Surrogate-model predictions

| crystal | symmetry | case | functional | remark | result |
|---|---|---|---|---|---|
| ordered Hf0.5Zr0.5O2 | Pc | nearest-neighbor Zn_Hf–Ga_Zr pair, an ordered alloy | ML-predicted HSE | shallow levels aren't counted | (+2/+1) thermodynamic transition level above the valence band edge 0.39 eV |
| beta-Ga2O3 | - | nearest-neighbor Fe_i–Fe_Ga pair | estimated HSE | shallow levels aren't counted | (+1/0) thermodynamic transition level above the valence band edge 3.24 eV |